Values estimated by a neural network for real and hypothetical materials (not simulated directly)

formula	functional	remark	electron barrier [eV]
film of La$_{0.5}$Dy$_{0.5}$O$_{1.09}$N$_{0.27}$ on 4H-SiC	ML-r2SCAN with hybrid band edges	a learned potential made the glass; this method failed a lab check; 4f levels left out	-0.18
film of Ta$_{0.7}$Lu$_{0.3}$O$_{2.2}$ on Ge	ML-r2SCAN with hybrid band edges	a learned potential made the glass; this method failed a lab check	2.03
amorphous Ti0.6Y0.4O1.8 on monolayer MoS2	ML-r2SCAN with hybrid band edges	a learned potential made the glass; this method failed a lab check	1.61
film of Ta$_{0.5}$Si$_{0.5}$O$_{1.37}$N$_{0.59}$ on GaN	ML-r2SCAN with hybrid band edges	a learned potential made the glass; this method failed a lab check	1.38
amorphous Sc2Zr2O7 on Si	ML-r2SCAN with hybrid band edges	a learned potential made the glass; this method failed a lab check	1.30
film of BaMgO$_2$ on single-layer MoS$_2$	ML-r2SCAN with hybrid band edges	a learned potential made the glass; this method failed a lab check	3.27
film of In$_{0.6}$Hf$_{0.4}$O$_{1.46}$N$_{0.16}$ on Si	ML-r2SCAN with hybrid band edges	a learned potential made the glass; this method failed a lab check	-0.47
film of Ge$_2$Nb$_2$O$_9$ on InGaSb$_2$	ML-r2SCAN with hybrid band edges	a learned potential made the glass; this method failed a lab check	1.80